# Properties predicted by machine learning for known or invented materials

We ran ML-DFT (PBEsol) on the (011) facet of orthorhombic In<sub>2</sub>YSbO<sub>7</sub> [Imma] and found that its surface energy is 1.25 J m-2.
When Ta₂BCu [Pmmn] is calculated with ML-r2SCAN meta-GGA, the enthalpy of formation is -0.36 eV per atom.